* Ca4BeGe10O25 (Cmme): ML-DFT-r2SCAN static εr 11.7
* interface between Co(0001) and TaN-terminated Ta2N(10−11): ML-r²SCAN+rVV10 (remark: this method failed a lab check) work of separation 3.25 J/m²
* Ti3C2Cl2/ML PdS2 junction: ML-r²SCAN+rVV10 unrelaxed work of adhesion 0.25 J/m²
* SrTh15O31 (P1): ML-DFT-r2SCAN hole effective mass 3.9 m₀
* GaAs/amorphous ZrO1.45N0.36 interface: ML-r²SCAN with hybrid band edges (remark: a learned potential made the glass; this method failed a lab check) ΔEc (Zr1O1.45N0.36 relative to GaAs) 1.06 eV
* monolayer GeS on Ru(0001): ML-r²SCAN+rVV10 with HSE06 band edges (remark: this method failed a lab check) n-SBH 0.87 eV
* Sc5TiB8O2 (P2/m): ML-DFT-r2SCAN B0 206 GPa
* CdBe3Se4 (P-43m), point defect Ca(Cd): ML-r²SCAN with HSE06 band edges (remark: further charges may be stable) ε(-1/0) − Ev 3.31 eV
* CrTe2Mo2WSe7 (R3m): ML-r²SCAN+rVV10 formation energy from the elements -0.55 eV atom⁻¹
* P-1 In4Sn3O12(001) on P63mc InN(11-20): ML-r²SCAN+rVV10 (remark: this method failed a lab check) work of separation 1.87 J/m²
* interface between Sb(0001) and Ti-terminated Ti2SC(0001): ML-r²SCAN+rVV10 (remark: this method failed a lab check) work of separation 2.19 J/m²
* β-(In0.125Ga0.875)2O3/β-Al0.75In0.5Ga0.75O3 interface on β-Al0.75In0.25GaO3(001): an ML model of a dielectric-dependent hybrid with spin–orbit coupling (remark: this method failed a lab check) conduction band discontinuity ΔEc (positive if higher in β-Al0.75In0.5Ga0.75O3) 0.21 eV
* zirconium (P63/mmc), Cu in dilute solid solution: ML-DFT-r2SCAN enthalpy of solution from the pure element 0.58 eV
* Ag4Cu3Ni3Bi2O16 (Cm), neutral O vacancy, O-rich: ML-DFT-r2SCAN E_form 0.70 eV
* Cu6SbAuO4 (R-3c): ML-r²SCAN+U B0 102 GPa
* Na2MnAlCo2O6 (P1): ML-DFT-HSE06 clamped-ion dielectric permittivity ε(∞) 3.95
* Hf16Po7N16O(211) (Immm): ML-r²SCAN+rVV10 E_surf 1.16 J/m²
* Ca2Mg12Zn7 (Pmn21), Mg and Zn on each other's sites, charge: 0: ML-DFT-r2SCAN energy cost of swapping two nearby atoms 0.28 eV
* Ca2ZnOS2 (Cmc21): ML-DFT-r2SCAN average LTC at room temperature excluding isotope scattering, from r2SCAN Boltzmann transport calculations 4.3 W/(m K)
* Y5MnCo7Ag2 (P-1): ML-DFT-r2SCAN modulus of rigidity (G) 33.2 GPa
* interface between Cu3Au(111) and Nb2O5(100): ML-r²SCAN+rVV10 with HSE06 band edges n-SBH 0.33 eV
* trigonal CaZn2P2(0001)/hexagonal GaN(11-20) stack: ML-r²SCAN+rVV10 with HSE06 band edges valence band discontinuity ΔEv (positive if higher in CaZn2P2) 1.37 eV
* amorphous Si80Al13Sr7 oxynitride with 17% N: ML-DFT-r2SCAN (remark: a learned potential made the glass) predicted band gap including tail states 3.88 eV
* Li23Sr6 (Fm-3m): ML-DFT-r2SCAN modulus of rigidity (G) 5.7 GPa